Estimates, from a fitted model

# ML-estimated bulk modulus B [gigapascals]
Mo0.96Re0.04 | 269
Ba0.92Ni4Sb7.58Sn4.42 (Im-3, #204) | 82
BiFeCrB | 115
CoKTeF9 | 21.4
Rb3HSe | 15.7
CrGeSe3 | 41.0
Ba0.7Cl0.3 | 15.2
GeSnSe (P4/nmm, #129) | 45.9
Al2BaGd2O7 | 155
Yb1.78Zn0.22O3 | 154
Tb3Gd | 39.3
Ti2Pr2O7 | 169
FeTa3O9 | 199
Eu3Cs4HF11 | 28.9
Ba2MnO2Li2Si2 | 59
HoO | 149
Ti2Eu2SrCO10 | 137
AlCrN2 | 257
PtLaO | 132
Fe2.925Ca0.0648Sr0.0162Mg0.069Al1.9Si3O12 | 178
Si0.8Ge0.2C (F-43m, #216) | 222
BiS | 40.1
IrReCoGa | 266
CrTe4Mo2 | 41.0
SnCrCo (P-62m, #189) | 126
Mn3ScPr3O12 | 181
Ga3Na | 41.5
Sc0.2Ti0.8 | 91
MnSiRh | 146
TbRbO2 | 86
LaFe2O4 | 128
CdCl2O6 | 21.0